Estimates, from a fitted model

# ML-estimated elastic stiffness constant C44 [GPa]; ML-estimated formation enthalpy [eV/atom]
Ca3Sc2F12: 33 -4.25
Cd5Rh: 31 -0.15
MnSi2 [P6422]: 120 -0.27
Fe7As11O38: 47 -1.52
Al13Pt: 47 -0.22
HoNiGe: 73 -0.85
Ce0.8Ga0.2Te1.95: 22 -1.29
MnNbMo: 77 -0.10
CsPdI3: 6.7 -0.88
Pd0.8Pt0.2: 79 -0.02
LaAl8Co: 61 -0.35
Cu0.77Ni0.23: 90 0.00
WNbV: 59 -0.04
Ti0.7V0.3: 40 0.00
ordered K0.5Cs0.5Cl [Fm-3m, cubic]: 5.0 -2.27
Na0.25Li0.75Br: 15 -1.83
SiAg: 41 0.09
Al6ErV6: 77 -0.31
Nb0.95Ta0.05O: 120 -2.22
Sr(KO)2: 23 -2.02
Co0.61Ni0.39: 100 -0.04
Ce0.91Y0.09: 20 -0.09
selenium hexafluoride (SeF6): 2.5 -1.62
CsHoF4: 17 -3.96
Ir0.96I0.04: 210 0.05
Al0.8Co6.32Tl0.616W0.264: 90 -0.03
Cs2AgBBr6: 5.6 -1.26
La2CuNiTe4S: 29 -1.16
ErAsS4: 23 -0.99
TlMg0.8Mn0.2F3: 37 -2.94
TeH8Se2Cl6: 4.6 -0.45
V0.9Cr0.1: 35 -0.03